We used a machine-learned model to estimate what the named method would give for every value below; these are not calculations or measurements. Some random noise has been added.

If ML-predicted r2SCAN+rVV10 is used for Nb(110)/tetragonal zirconia-type HfO2(101) with chlorine at a dose of 1.3e15 cm^-2 between film and substrate (remark: this method failed a lab check: a work of adhesion's change between two substrates), the resulting relaxed separation work (lower of the values for leaving the impurity on the film or on the substrate) is 0.3 J/m^2.
Q: What is the ML-predicted r2SCAN+rVV10 work of separation (relaxed separated slabs minus the joined interface, per unit area, with the impurity on its preferred side) for the Au(001)/β-gallia-type Ga2O3(010) junction incorporating carbon at 10.9 atoms per nm² (remark: this method failed a lab check: a work of adhesion's change between two substrates)? A: about 0.5 J/m^2.
The ML-predicted r2SCAN+rVV10 number for the relaxed work of separation (cost per unit area of detaching the film, with the impurity on the more favourable face) of Pd(111) on MoC(10-10) with 7.3 atoms/nm² of fluorine trapped beneath the film (remark: this method has passed no lab check, and failed one on pairs that react) is 1.3 J/m^2.
Based on ML-predicted r2SCAN, the work of separation after relaxation for Pb(111)/Hf-terminated HfB2(0001) with 6.5e14 carbon atoms per square centimetre between film and substrate (remark: not checked against measurements) is estimated at 1.3 J/m^2.
Going by ML-predicted r2SCAN, the relaxed work of separation for the Ba(110)/Y-terminated YB2(11-21) junction incorporating 7.1 atoms of boron per square nanometre (remark: not checked against measurements) should be 1.3 J/m^2.
In this work, the relaxed interfacial work of separation for Pb(111) deposited over a sheet density of 5.5e14 hydrogen atoms per cm² on Al-terminated Ti2AlC(0001) (remark: this method has passed no lab check, and failed one on pairs that react) at the ML-predicted r2SCAN+rVV10 level is 1.0 J/m^2.
Note that the ML-predicted r2SCAN relaxed separation energy per unit area for the In(101)/SrO(001) junction incorporating hydrogen impurities at 9.3e14 cm⁻² (remark: not checked against measurements) is 0.3 J/m^2.
This section concerns Bi(0001) deposited over 8.2 titanium atoms per square nanometre on NiSi2(110) (remark: not checked against measurements), whose relaxed work of separation (cost per unit area of detaching the film, with the impurity on the more favourable face) in ML-predicted r2SCAN is 1.7 J/m^2.
For the work of separation after relaxation of ZnO(10-10) covered first with nitrogen at a dose of 6.0e14 cm^-2 and then with Pd(001) (remark: not checked against measurements), ML-predicted r2SCAN yields about 0.6 J/m^2.
Note on the TiN(001)-on-C49-type TiSi2(111) interface carrying 0.14 ML of nitrogen (remark: this method has passed no lab check, and failed one on pairs that react): relaxed separation work with ML-predicted r2SCAN+rVV10 is 1.4 J/m^2.
Checked the ML-predicted r2SCAN+rVV10 impurity-modified work of separation for an interface holding fluorine impurities at 8.3e14 cm⁻² between CuPd(110) and Mo2N(001) (remark: this method has passed no lab check, and failed one on pairs that react) and got 1.4 J/m^2.
If ML-predicted r2SCAN+rVV10 is used for W(110) in contact with NbO(110) across an interface containing 3.0e14 atoms/cm² of chlorine (remark: this method has passed no lab check, and failed one on pairs that react), the resulting relaxed work of separation is 1.9 J/m^2.
We report the ML-predicted r2SCAN relaxed separation energy per unit area for the Pd(001)/polar orthorhombic hafnia-type ZrO2(110) stack with 4.5 atoms/nm² of hydrogen between the layers (remark: not checked against measurements) as 1.08 J/m^2.
Property: interfacial work of separation (both surfaces relaxed, impurity retained by the one that binds it more strongly); system: the Bi(0001)/V-terminated VB2(0001) junction incorporating chromium at an areal density of 2.4 nm^-2 (remark: this method has passed no lab check, and failed one on pairs that react); ML-predicted r2SCAN+rVV10 value: 2.1 J/m^2.
Q: What is the ML-predicted r2SCAN+rVV10 impurity-modified work of separation for a layer of Ce(111) on a substrate of ZrC(001) with boron at 2.7 atoms per nm² sandwiched between them (remark: this method has passed no lab check, and failed one on pairs that react)? A: 2.58 J/m^2.
The ML-predicted r2SCAN+rVV10 data give the relaxed separation work (lower of the values for leaving the impurity on the film or on the substrate) for Sn(100)/Mo5Si3(101) with chlorine at an areal density of 13.5 nm^-2 between film and substrate (remark: this method has passed no lab check, and failed one on pairs that react) as about 1.1 J/m^2.
The ML-predicted r2SCAN+rVV10 prediction for the film-substrate work of separation (including relaxation, with the impurity remaining on the surface where it is more stable) of the Au(111)/Nb-terminated NbB2(0001) interface with 0.85 ML of carbon (remark: this method has passed no lab check, and failed one on pairs that react) is about 1.7 J/m^2.
For NiAl(110)/MgF2(110) with zirconium at 0.43 monolayer coverage between film and substrate (remark: not checked against measurements), the work of separation (relaxed separated slabs minus the joined interface, per unit area, with the impurity on its preferred side) expected from ML-predicted r2SCAN is 1.02 J/m^2.
